Estimates, from a fitted model

For each compound: ML-estimated heat of formation [eV atom⁻¹]; ML-estimated volume per atom [Å³]
Ba2ThTe2F20 | -3.01 16.0
USbS | -1.28 23
CePo | -1.43 35
thorium(II) oxide (ThO) | -3.09 16.3
ZrFe5Po2 | -0.20 16.6
NpSb3 | -0.52 26
Y5U2O12 | -3.86 14.3
PuMg6Si4 | -0.34 21